Estimated by a model fitted to DFT

{"compound": "film of Nb3B4 (001) on MgSe2 (100)", "method": "ML-estimated r2SCAN+rVV10", "remark": "this method failed a lab check: work of separation", "work of interfacial separation [J/m^2]": 2.7}
{"compound": "film of Cu2SnTe3 (121) on Rb2PtS2 (001)", "method": "ML-estimated r2SCAN+rVV10", "remark": "this method failed a lab check: work of separation", "work of interfacial separation [J/m^2]": 0.5}
{"compound": "Fd-3m LiGa(110) on Pmn21 Cu2CdSiS4(010)", "method": "ML-estimated r2SCAN+rVV10", "remark": "this method failed a lab check: work of separation", "work of interfacial separation [J/m^2]": 0.9}
{"compound": "film of chromium aluminum carbide (10-10) on PtSb (10-11)", "method": "ML-estimated r2SCAN+rVV10", "work of interfacial separation [J/m^2]": 2}
{"compound": "niobium (110)/tantalum carbide (001) (rock salt structure) interface", "method": "ML-estimated r2SCAN+rVV10", "remark": "this method has passed no lab check, and failed one on pairs that react", "work of separation (WoS) [J/m^2]": 3.7}
{"compound": "film of SrZn2As2 (10-11) on triclinic HZO (101) [baddeleyite (-101)]", "method": "ML-estimated r2SCAN+rVV10", "work of interfacial separation [J/m^2]": 1}
{"compound": "film of PrPt2 (110) on lithium telluride (110)", "method": "ML-estimated r2SCAN+rVV10", "remark": "this method failed a lab check: work of separation", "work of interfacial separation [J/m^2]": 1.1}
{"compound": "Pm-3m Cu3Au(111) on P4/mmm FePt(101)", "method": "ML-estimated r2SCAN+rVV10", "work of interfacial separation [J/m^2]": 3.5}
{"compound": "Pm-3m Ti3AlC(110) on P21/c As2Se3(010)", "method": "ML-estimated r2SCAN+rVV10", "remark": "this method failed a lab check: work of separation", "work of interfacial separation [J/m^2]": 3.4}
{"compound": "film of neodymium gallate (001) on Ba4Sb2O (001)", "method": "ML-estimated r2SCAN+rVV10", "work of interfacial separation [J/m^2]": 0.9}
{"compound": "Pbcn FeAl3Si2(110) on Fm-3m Mg2Sn(111)", "method": "ML-estimated r2SCAN+rVV10", "remark": "this method failed a lab check: work of separation", "work of interfacial separation [J/m^2]": 1.3}
{"compound": "P21/c MoO2(100) on P42/m La2Pd2O5(110)", "method": "ML-estimated r2SCAN+rVV10", "remark": "this method failed a lab check: work of separation", "work of interfacial separation [J/m^2]": 1.7}
{"compound": "film of Ti3O (10-10) on aluminum fluoride (01-12)", "method": "ML-estimated r2SCAN+rVV10", "remark": "this method failed a lab check: work of separation", "work of interfacial separation [J/m^2]": 1.1}
{"compound": "P21/c MoO2(10-1) on P63/mmc Re(10-11)", "method": "ML-estimated r2SCAN+rVV10", "work of interfacial separation [J/m^2]": 3.5}
{"compound": "film of tantalum(V) nitride (001) on NaErS2 (10-14)", "method": "ML-estimated r2SCAN+rVV10", "work of interfacial separation [J/m^2]": 1.1}
{"compound": "film of Nb2Se3 (10-1) on lanthanum scandate (001)", "method": "ML-estimated r2SCAN+rVV10", "remark": "this method failed a lab check: work of separation", "work of interfacial separation [J/m^2]": 0.9}
{"compound": "P-421c Pd4S(100) on Fd-3m MgCu2(111)", "method": "ML-estimated r2SCAN+rVV10", "work of interfacial separation [J/m^2]": 3.8}
{"compound": "film of silver (111) on Ti2GaN (0001)", "method": "ML-estimated r2SCAN+rVV10", "work of interfacial separation [J/m^2]": 3.7}
{"compound": "film of AlGaAs2 (100) [zincblende (110)] on CaMg2Sb2 (0001)", "method": "ML-estimated r2SCAN+rVV10", "work of interfacial separation [J/m^2]": 0.8}
{"compound": "film of lithium sulfide (111) on hexagonal cadmium sulfide (0001)B", "method": "ML-estimated r2SCAN+rVV10", "work of interfacial separation [J/m^2]": 0.9}
{"compound": "ruthenium (0001)/cobalt disilicide (110) (fluorite structure) interface", "method": "ML-estimated r2SCAN+rVV10", "remark": "this method has passed no lab check, and failed one on pairs that react", "work of separation (WoS) [J/m^2]": 4.6}
{"compound": "film of molybdenum phosphide (10-10) on tantalum disulfide (0001)", "method": "ML-estimated r2SCAN+rVV10", "work of interfacial separation [J/m^2]": 0.6}
{"compound": "film of TiTc (100) on tin selenide (100) (Pnma)", "method": "ML-estimated r2SCAN+rVV10", "remark": "this method failed a lab check: work of separation", "work of interfacial separation [J/m^2]": 2.5}
{"compound": "film of tantalum dioxide (100) on TiIr3 (111)", "method": "ML-estimated r2SCAN+rVV10", "work of interfacial separation [J/m^2]": 3.1}